Au(111)/1L MoTe2 junction / ML-r2SCAN+rVV10 with HSE06 band edges (remark: this method failed a lab check) / Schottky barrier Φn 0.6 eV
Ta2Se/1L α-In2Se3 (tetrahedral In down) junction / ML-r2SCAN+rVV10 with HSE06 band edges (remark: this method failed a lab check) / Schottky barrier Φn 0.1 eV
NiAl(110)/1L GaSe junction / ML-r2SCAN+rVV10 with HSE06 band edges (remark: this method failed a lab check) / Schottky barrier Φn 1.0 eV
monolayer MoS2 on Co(0001) / ML-r2SCAN+rVV10 with HSE06 band edges (remark: this method failed a lab check) / Schottky barrier Φn 0.7 eV
1T-TaSe2/1L MoTe2 junction / ML-r2SCAN+rVV10 with HSE06 band edges (remark: this method failed a lab check) / Schottky barrier Φn 1.1 eV
Pt(110)/1L ZrS3 junction / ML-r2SCAN+rVV10 with HSE06 band edges (remark: this method failed a lab check) / Schottky barrier Φn 0.4 eV
Tl(10-10)/1L WSSe (Se side down) junction / ML-r2SCAN+rVV10 with HSE06 band edges (remark: this method failed a lab check) / Schottky barrier Φn 0.6 eV
Cu3Au(111)/1L Bi2Se3 junction / ML-r2SCAN+rVV10 with HSE06 band edges (remark: this method failed a lab check) / Schottky barrier Φn -0.8 eV
WSi2(110)/1L Bi2Se3 junction / ML-r2SCAN+rVV10 with HSE06 band edges (remark: this method failed a lab check) / Schottky barrier Φn -0.7 eV
monolayer ZrNCl on VTe2 / ML-r2SCAN+rVV10 with HSE06 band edges (remark: this method failed a lab check) / Schottky barrier Φn 0.3 eV
monolayer GaS on Bi(0001) / ML-r2SCAN+rVV10 with HSE06 band edges (remark: this method failed a lab check) / Schottky barrier Φn 0.5 eV
Al(100)/1L MoSSe (Se side down) junction / ML-r2SCAN+rVV10 with HSE06 band edges (remark: this method failed a lab check) / Schottky barrier Φn 0.8 eV
monolayer PtTe2 on NbC(100) / ML-r2SCAN+rVV10 with HSE06 band edges (remark: this method failed a lab check) / Schottky barrier Φn 0.5 eV
monolayer MoSi2N4 on Ni(111) / ML-r2SCAN+rVV10 with HSE06 band edges (remark: this method failed a lab check) / Schottky barrier Φn 0.2 eV
Ni(111)/1L WSe2 junction / ML-r2SCAN+rVV10 with HSE06 band edges (remark: this method failed a lab check) / Schottky barrier Φn 0.8 eV
Ir(100)/1L HfS2 junction / ML-r2SCAN+rVV10 with HSE06 band edges (remark: this method failed a lab check) / Schottky barrier Φn 0.7 eV